# Neural-network predictions for possibly hypothetical materials (not first-principles results)

La2Ni3 on InAlAs2(001) | ML-r2SCAN with HSE06 band edges (remark: this method failed a lab check) | electron barrier 0.14 eV
hibonite (CA6), (10-10)-oriented surface | ML-r2SCAN+rVV10 | ionization energy 5.85 eV
FeGa3Ir4 (Im-3m, no. 229) | ML-r²SCAN | plasma frequency 3.73 eV
monolayer WSSe (S side down) contacted by Zn(0001) | ML-r2SCAN+rVV10 with HSE06 band edges (remark: this method failed a lab check) | electron barrier 0.37 eV